Source of all values: a machine-learned model estimating the named method's output, not calculations or measurements. Some random noise has been added.

The entry for the Au (111)/BaSO$_{4}$ (100) boundary decorated with C impurities at 6.1e14 cm⁻² (remark: this method failed a lab check: a work of adhesion's change between two substrates) records the surrogate r²SCAN+rVV10 relaxed separation work as 0.47 J/m².
This section concerns a pair made of a niobium interstitial and a missing indium atom in zinc blende InP, whose binding energy (positive if they attract) (between neutral defects) in surrogate HSE06 hybrid DFT is 4.8 eV.
The surrogate HSE06 hybrid DFT result for the binding energy (neutral defects, > 0 is attractive) of the Zr-Au pair (Zrᵢ–Au_In) in InP (indium phosphide) is about 2.6 eV.
What does surrogate r2SCAN meta-GGA give for the work of separation (relaxed, with the impurity staying on whichever surface gives the lower energy) of Ag (001) on W-terminated WC (0001) with 12.5 atoms/nm² of Cl where the two meet (remark: not checked against measurements)? 0.7 J/m².
The surrogate r2SCAN meta-GGA functional places the dopant segregation energy (positive if the dopant prefers the semiconductor interior to every interface site) for C on the Si sublattice sitting between the YGe film and the Si (100) surface (remark: an idealized interface) at -0.46 eV.
The Eb for neutral defects (isolated defects minus complex) that surrogate HSE06 hybrid DFT assigns to the Zr_i–Pt_i complex in beta-Ga2O3 (C2/m) is 0.45 eV.
We report the surrogate HSE06 hybrid DFT binding energy (neutral pair relative to its separate neutral parts, positive if bound) for the P-on-S substitution with substitutional H on the S site as its nearest neighbour in 1L WS$_{2}$ as 1.5 eV.
The association energy for neutral pair from neutral constituents (energy cost of separating the pair) obtained with surrogate HSE06 hybrid DFT for the P_O–Si_In pair in cubic indium sesquioxide is 0.7 eV.
For an interstitial H atom at the plane of contact between NiGe and Si (100) (remark: an idealized interface), surrogate r2SCAN meta-GGA gives the segregation energy (negative when the best interface site is more stable than a site inside the semiconductor) as -1.1 eV.
We consider Ti at an interstitial site at the SiGe (100) face beneath a layer of MnSi (remark: an idealized interface), for which the surrogate r2SCAN meta-GGA best-site segregation energy is -1.9 eV.
Q: What is the surrogate r2SCAN meta-GGA best-site segregation energy (interface minus semiconductor interior) for one H atom in an interstitial position at the boundary between Si (100) and a film of CuSe$_{2}$ (remark: an idealized interface)? A: about -1.05 eV.
Note that the surrogate HSE06 hybrid DFT incremental interstitial binding energy for the Ag interstitial held at a vacancy with three Sb on neighbouring lattice sites in elemental silicon-I (remark: all defects neutral) is about 2.8 eV.
Within the surrogate HSE06 hybrid DFT approximation, the binding energy Eb for neutral defects (energy released on pairing) for a complex of phosphorus replacing nitrogen and a gold interstitial defect in wurtzite aluminum nitride (P63mc, no. 186) takes the value about 1.6 eV.
